About these data: all values are estimated by a machine-learned model of the named method and are neither calculated nor measured. Some random noise has been added.

For the Cu(111)/CaO(001) (rock salt structure) boundary decorated with 8.8 atoms/nm² of B (remark: not checked against measurements), we find the surrogate r2SCAN work of separation (relaxed, with the impurity staying on whichever surface gives the lower energy) to be 1.7 J/m2.
For the segregation energy (dopant energy at the best interface site minus that inside the semiconductor) for the Bi_Si substitutional defect at the interface of Si(001) with an overlayer of Sb (remark: an idealized interface), the surrogate r2SCAN value is about -1.2 eV.
Entry for vanadium at a site normally held by Ge and one Cu atom in an interstitial position in adjacent positions in the Ge lattice: surrogate HSE06 pair binding energy (energy of the isolated neutral defects minus that of the neutral pair) = 1.67 eV.
In the surrogate HSE06 description of a single Ca atom replacing Si in the first coordination shell of Sb substituting for C in 3C-SiC, the binding energy (drop in energy from two distant neutral defects to one neutral pair) is 2.11 eV.
[surrogate r2SCAN] The minimum segregation energy (interface minus semiconductor interior, at the most favourable site) for an interface between amorphous Hf2La2O7 and Si(001) containing interstitial Co (remark: an idealized interface; a learned potential made the glass) is 0.0 eV.
The predicted full dissociation energy (cost of separating the cluster into a vacancy and individual dopants, all neutral) for a dopant-vacancy complex of composition N3SnV in Si (Fd-3m), using surrogate HSE06, is about 7.92 eV.
The surrogate r2SCAN+rVV10 functional places the relaxed separation work for the In(101)-on-Si2N2O(010) (sinoite structure) interface carrying a sheet density of 1.0e15 B atoms per cm² (remark: this method failed its lab check) at 0.8 J/m².
This section concerns Ba(110) on B-ended VB2(0001) (aluminium diboride structure) with S at a dose of 5.0e14 cm^-2 trapped beneath the film (remark: this method has passed no lab check, and failed one on pairs that react), whose film-substrate work of separation (including relaxation, with the impurity remaining on the surface where it is more stable) in surrogate r2SCAN+rVV10 is 2.52 J/m2.
For substitutional La directly beside interstitial Pd in germanium, surrogate HSE06 gives the complex binding energy (sum of the two neutral formation energies minus that of the neutral pair) as 1.87 eV.
If you need the interface segregation energy (referenced to the dopant inside the semiconductor, negative if the best interface site attracts it) for a single Ta interstitial at the boundary between Si(111) and a film of MoNi4 (remark: an idealized interface), surrogate r2SCAN gives about -2.6 eV.
For a single Zr interstitial bound to a cluster of four Se substituted next to a vacancy in Ge (Fd-3m) (remark: all defects neutral), the interstitial trapping energy expected from surrogate HSE06 is 2.5 eV.
Surrogate HSE06 predicts the neutral binding energy (referenced to the two isolated neutral defects, positive if pairing is favoured) for a complex of the Hf interstitial and an interstitial Mo atom at nearest-neighbour separation in Ga2O3 to be -0.5 eV.
Checked the surrogate r2SCAN work of separation (relaxed, with the impurity staying on whichever surface gives the lower energy) for Cr(110) on MnP-type NiGe(210) with 0.25 ML of Cl between them (remark: not checked against measurements) and got 1.27 J/m².
For reference, the surrogate HSE06 neutral complex binding energy for C occupying one O site and substitutional Nb on the Si site on neighbouring sites in hafnon, HfSiO4 is 3.9 eV.
